Rough figures, taken from calculations and perturbed at random.

Our approximate HSE06 + SOC estimate of the valence band offset (first layer relative to the second layer) for an Al0.3125Ga0.6875As/GaAs heterostructure, strained to Al0.9375Ga0.0625As (001) is -0.26 eV.
The valence band offset (first layer relative to the second layer) that approximate HSE06 + SOC assigns to a Si0.625Ge0.25Sn0.125/Ge heterostructure, strained to Ge (110) is about -0.40 eV.
According to approximate HSE06 + SOC, the valence band offset (first layer relative to the second layer) for a GaAs/In0.0625Al0.4375Ga0.5As heterostructure, strained to GaAs (110) equals about 0.35 eV.
Note on an Al0.3125Ga0.6875As/GaAs heterostructure, strained to GaAs (110): valence band offset (first layer relative to the second layer) with approximate HSE06 + SOC is about -0.12 eV.
Approximate HSE06 + SOC valence band offset (first layer relative to the second layer) for a Si0.15625Ge0.84375/Si0.625Ge0.3125Sn0.0625 heterostructure, strained to Si0.25Ge0.75 (110): about 0.5 eV.
The approximate HSE06 + SOC prediction for the valence band offset (first layer relative to the second layer) of an In0.0625Al0.9375As/InP0.6875Sb0.3125 heterostructure, strained to InP (001) is about -0.71 eV.
The entry for a PbSnO3/Sr0.5Ca0.5Hf0.75Sn0.25O3 heterostructure, strained to SrSnO3 (001) records the approximate dielectric-dependent hybrid + SOC valence band offset (first layer relative to the second layer) as about 1.24 eV.
Here the valence band offset (first layer relative to the second layer) for an AlAs0.9375Sb0.0625/GaAs heterostructure, strained to GaAs (001) is given by approximate HSE06 + SOC as -0.39 eV.
Our approximate HSE06 + SOC estimate of the valence band offset (first layer relative to the second layer) for an Al0.1875Ga0.8125N/Al0.875Ga0.125N heterostructure, strained to AlN (0001) (remark: this method failed a lab check: barrier for holes) is 0.8 eV.
The valence band offset (first layer relative to the second layer) that approximate dielectric-dependent hybrid + SOC assigns to a PbZr0.25Sn0.75O3/LaScO3 heterostructure, strained to PbZr0.25Sn0.75O3 (001) is about 0.51 eV.
For the valence band offset (first layer relative to the second layer) for CdS0.8125Se0.1875/Hg0.25Mg0.75S0.9375Te0.0625 on InP(001), the approximate HSE06 + SOC value is about 0.29 eV.
We consider an In0.75Al0.25As0.125Sb0.875/InSb heterostructure, strained to InSb (001), for which the approximate HSE06 + SOC valence band offset (first layer relative to the second layer) is -0.1 eV.
The value we adopt for the approximate HSE06 + SOC valence band offset (first layer relative to the second layer) of a Si0.4375Ge0.5625/Si heterostructure, strained to Si0.25Ge0.75 (110) is 0.36 eV.
The valence band offset (first layer relative to the second layer) obtained with approximate HSE06 + SOC for an In0.1875Ga0.8125P0.5625Sb0.4375/InP heterostructure, strained to InP (001) is about 0.6 eV.
